{"compound": "Hf(0001)/1L ZrNCl junction", "method": "ML-r²SCAN+rVV10", "ideal work of separation (unrelaxed) [J/m^2]": 1.07}
{"compound": "amorphous SiO₂/HfO₂ with a mixed-oxide dipole layer (75% P, 25% Y)", "method": "ML-r2SCAN", "remark": "a learned potential made the glass; this method failed a lab check; the HfO2 is largely crystalline", "ΔVth [V]": -0.414}
{"compound": "MnIrO₄", "space_group": "I4₁md", "system": "neutral Va_O defect, O-rich conditions", "method": "ML-r2SCAN", "ΔEf [eV]": 3.47}
{"compound": "Be4Te3S", "space_group": "R3m", "system": "(11-20) surface", "method": "ML-r²SCAN+rVV10", "ionization potential [eV]": 5.58}
{"compound": "Fe₃Tc/Al₂O₃ gate stack", "method": "ML-r2SCAN", "remark": "a learned potential made the glass", "work of separation W_sep without relaxation [J/m^2]": 1.95}
{"compound": "YNbF₆", "space_group": "Fm3̄m", "system": "(110)-oriented surface", "method": "ML-r2SCAN", "surface energy σ [J/m^2]": 0.55}
{"compound": "MgTe–Cd₀.₅Hg₀.₅Te heterointerface, coherently strained to (001)-oriented CdTe", "method": "ML-HSE06 + spin-orbit coupling", "remark": "this method failed a lab check", "valence-band edge of the first layer above that of the second layer [eV]": -0.90}
{"compound": "LaV₇O₁₉", "space_group": "P6̄c2", "system": "paired La-on-V and V-on-La antisites, charge: 0", "method": "ML-r2SCAN", "site-exchange energy for two neighboring atoms [eV]": 3.03}